ML estimates for materials that may not exist:

LiZnPSe4 (I-4) by ML-r2SCAN+rVV10 => E(VB) − E(VB−1) 0.33 eV
Ba2Li2LaNdSe6 (P-1) by ML-r2SCAN => E(VB) − E(VB−1) 0.02 eV
monoclinic BeSmRbF6 (P21/m, monoclinic) by ML-r2SCAN => E(VB) − E(VB−1) 0.00 eV
Cs7Ti7P4Se7S24 (C2/c) by ML-r2SCAN+rVV10 => E(VB) − E(VB−1) 0.00 eV
IMgCl (P1) by ML-r2SCAN+rVV10 => E(VB) − E(VB−1) 0.15 eV
trigonal AlBaGeF (P3m1, trigonal) by ML-r2SCAN => E(VB) − E(VB−1) 0.00 eV
Li2MoF8 (P1) by ML-r2SCAN => E(VB) − E(VB−1) 0.04 eV
cubic AuBa2Sb (Fm-3m, cubic) by ML-r2SCAN+rVV10 => E(VB) − E(VB−1) 0.75 eV
tetragonal PdCdF4 (I-4m2, tetragonal) by ML-r2SCAN => E(VB) − E(VB−1) 0.12 eV
Lu2TiO5 (Ama2) by ML-r2SCAN => E(VB) − E(VB−1) 0.14 eV
monoclinic GaYSr2O5 (P21/c, monoclinic) by ML-r2SCAN => E(VB) − E(VB−1) 0.00 eV
tetragonal NaBa5Si10N17 (P42/mmc, tetragonal) by ML-r2SCAN => E(VB) − E(VB−1) 0.01 eV
monoclinic LaNaSrS3 (P21/m, monoclinic) by ML-r2SCAN+rVV10 => E(VB) − E(VB−1) 0.01 eV
Rb2MoF8 (P1) by ML-r2SCAN => E(VB) − E(VB−1) 0.03 eV
tetragonal Fe4Ba5TeO14 (P4/mnc, tetragonal) by ML-r2SCAN => E(VB) − E(VB−1) 0.01 eV
monoclinic Th3CeO8 (C2/m, monoclinic) by ML-r2SCAN => E(VB) − E(VB−1) 0.11 eV
Ba2Ca2P3N3O3F6 (P-1) by ML-r2SCAN+rVV10 => E(VB) − E(VB−1) 0.10 eV
triclinic C24H20Cl2N4O10 (P-1, triclinic) by ML-r2SCAN+rVV10 => E(VB) − E(VB−1) 0.15 eV
tetragonal BiSr4AsO (I4mm, tetragonal) by ML-r2SCAN+rVV10 => E(VB) − E(VB−1) 0.00 eV
monoclinic Mn4H5Cl2O3P (P21/c, monoclinic) by ML-r2SCAN+rVV10 => E(VB) − E(VB−1) 0.00 eV
monoclinic In2Cs2TeS3 (C2, monoclinic) by ML-r2SCAN+rVV10 => E(VB) − E(VB−1) 0.12 eV
orthorhombic HfCs2S3 (Cmcm, orthorhombic) by ML-r2SCAN+rVV10 => E(VB) − E(VB−1) 0.03 eV
triclinic C28H28CdCl2Br8 (P-1, triclinic) by ML-r2SCAN+rVV10 => E(VB) − E(VB−1) 0.04 eV
rhombohedral Rh3Na2RbF12 (R-3m, rhombohedral) by ML-r2SCAN => E(VB) − E(VB−1) 0.01 eV
monoclinic TiBePbO4 (Cm, monoclinic) by ML-r2SCAN => E(VB) − E(VB−1) 0.49 eV
BaSF (C2/m) by ML-r2SCAN => E(VB) − E(VB−1) 0.26 eV
triclinic Ga14Al2Mg7GeBr50 (P-1, triclinic) by ML-r2SCAN+rVV10 => E(VB) − E(VB−1) 0.11 eV
orthorhombic PbTlAs3S6 (Fdd2, orthorhombic) by ML-r2SCAN => E(VB) − E(VB−1) 0.00 eV
orthorhombic Ti4Zr6Gd4Sr3O29 (Cmcm, orthorhombic) by ML-r2SCAN => E(VB) − E(VB−1) 0.00 eV
BrI (Cmcm) by ML-r2SCAN+rVV10 => E(VB) − E(VB−1) 0.01 eV
trigonal ScCaIO6 (P-31c, trigonal) by ML-r2SCAN => E(VB) − E(VB−1) 0.00 eV
tetragonal In2AlSe4 (P4/nnc, tetragonal) by ML-r2SCAN+rVV10 => E(VB) − E(VB−1) 0.00 eV